# Approximate values from a learned model for real and hypothetical materials

crystal, space group, functional, remark, predicted bandgap energy [eV]
MoNOF7, "P1, triclinic", ML-hybrid DFT (HSE06), -, 4.78
NiLi2TeO6, "Pnn2, orthorhombic", ML-hybrid DFT (HSE06), -, 2.70
AgCo24Nb4Hf2P17, "P-6m2, hexagonal", ML-hybrid DFT (HSE06), -, 0.00
ZnCl2O6, "R-3, rhombohedral", ML-HSE06+D3, -, 6.80
CaZnF4, C2/c, ML-hybrid DFT (HSE06), -, 7.32
DyHfZr4GeNbO16, "P2, monoclinic", an ML model of an optimally tuned hybrid, 4f levels left out, 5.76
rubidium tetrachlorochromate(II), "I4/mmm, tetragonal", ML-hybrid DFT (HSE06), -, 0.05
Na2RbAsO4, "I-42m, tetragonal", ML-hybrid DFT (HSE06), -, 5.40
Rb4Sn3Te2Pb3, P21, ML-hybrid DFT (HSE06), -, 1.28
ZnBeN2, "Pca21, orthorhombic", ML-hybrid DFT (HSE06), -, 3.03
Al3TiZr2Y3Sr3O18, "P-1, triclinic", ML-hybrid DFT (HSE06), -, 4.71
CaNi2Sn2O7, Pc, ML-hybrid DFT (HSE06), -, 3.05
UAuRbSe2S, "C2/m, monoclinic", ML-hybrid DFT (HSE06), -, 1.84
Hf2GaRhF14, R-3m, ML-hybrid DFT (HSE06), -, 4.54
Mn3ZnLi2O8, "P213, cubic", ML-hybrid DFT (HSE06), -, 3.45
Pt2CuCo3Al, "R-3m, rhombohedral", ML-hybrid DFT (HSE06), -, 0.00